## Bi3V in contact with a-HfO2
ML-r2SCAN meta-GGA results
remark: a learned potential made the glass; this method failed a lab check
effective workfunction Φ_eff: 4.29 eV

## TlFe on amorphous HfSiO4
ML-r2SCAN meta-GGA results
remark: a learned potential made the glass; this method failed a lab check
effective workfunction Φ_eff: 4.10 eV

## Mg3Ga in contact with a-HfSiO4
ML-r2SCAN meta-GGA results
remark: a learned potential made the glass; this method failed a lab check
effective workfunction Φ_eff: 3.66 eV

## Mg3Be in contact with a-ZrO2, interfacial oxygen 4.5 nm⁻²
ML-r2SCAN meta-GGA results
remark: a learned potential made the glass; this method failed a lab check
effective workfunction Φ_eff: 3.48 eV

## Y3Ag in contact with a-SiO2
ML-r2SCAN meta-GGA results
remark: a learned potential made the glass; this method failed a lab check
effective workfunction Φ_eff: 3.26 eV

## Al in contact with a-ZrO2, interfacial oxygen 2 nm⁻²
ML-r2SCAN meta-GGA results
remark: a learned potential made the glass; this method failed a lab check
effective workfunction Φ_eff: 3.61 eV

## Al3Si in contact with a-HfO2
ML-r2SCAN meta-GGA results
remark: a learned potential made the glass; this method failed a lab check
effective workfunction Φ_eff: 3.48 eV

## Pb3Ir in contact with a-HfO2, interfacial oxygen 2 nm⁻²
ML-r2SCAN meta-GGA results
remark: a learned potential made the glass; this method failed a lab check
effective workfunction Φ_eff: 4.51 eV

## Ru3Lu in contact with a-SiO2
ML-r2SCAN meta-GGA results
remark: a learned potential made the glass; this method failed a lab check
effective workfunction Φ_eff: 3.73 eV

## TlIn in contact with a-HfO2
ML-r2SCAN meta-GGA results
remark: a learned potential made the glass; this method failed a lab check
effective workfunction Φ_eff: 3.88 eV

## NiRh in contact with a-SiO2
ML-r2SCAN meta-GGA results
remark: a learned potential made the glass; this method failed a lab check
effective workfunction Φ_eff: 4.47 eV

## Ag3Sr in contact with a-Al2O3, interfacial oxygen 2 nm⁻²
ML-r2SCAN meta-GGA results
remark: a learned potential made the glass; this method failed a lab check
effective workfunction Φ_eff: 3.70 eV

## crystalline In in contact with a-Al2O3, interfacial oxygen 2 nm⁻²
ML-r2SCAN meta-GGA results
remark: a learned potential made the glass; this method failed a lab check
effective workfunction Φ_eff: 4.60 eV

## crystalline HfAlC2 in contact with a-Al2O3, interfacial oxygen 4.5 nm⁻²
ML-r2SCAN meta-GGA results
remark: a learned potential made the glass; this method failed a lab check
effective workfunction Φ_eff: 3.78 eV

## crystalline TaAlC2 on amorphous ZrO2 with 7 O/nm² between them
ML-r2SCAN meta-GGA results
remark: a learned potential made the glass; this method failed a lab check
effective workfunction Φ_eff: 3.89 eV

## crystalline ReZn in contact with a-HfO2, interfacial oxygen 4.5 nm⁻²
ML-r2SCAN meta-GGA results
remark: a learned potential made the glass; this method failed a lab check
effective workfunction Φ_eff: 4.70 eV